Predictions of a model fitted to DFT for materials that may not exist (not simulated directly):

crystal  symmetry  theory  density-of-states mass md* for holes [m_0]
Ca2GaSbO6  P21/c, no. 14  ML-r2SCAN meta-GGA  7.2